Estimates, from a fitted model

For each compound: ML-estimated elastic constant c12 [GPa]; ML-estimated enthalpy of formation ΔH_f [eV atom⁻¹]; ML-estimated atomic volume Ω [Å³]
TmMn, 32.0 -0.07 21.3
KCsCl2, 7.9 -2.28 34.9
AsErO₄, 46.6 -2.72 12.83
Nb0.91Mn2.09, 30.8 -0.15 13.58
Al₀.₀₁Fe₁.₉₉ZnO₄, 147 -1.77 10.63
Ba₂Si₂Al₄Ni, 42.4 -0.51 22.3
Yb₆Hf₄Ge₄₃, 40.0 -0.32 19.13